Estimated by a model fitted to DFT

## orthorhombic PbCl$_2$ (101)/tetragonal AuI (001) stack
surrogate r2SCAN+rVV10 results
work of separation: 0.18 J/m²

## P63/mmc Nb2GaC(0001) on P-62m SrAs(10-10)
surrogate r2SCAN+rVV10 results
remark: this method failed a lab check: work of separation
work of separation: 2.44 J/m²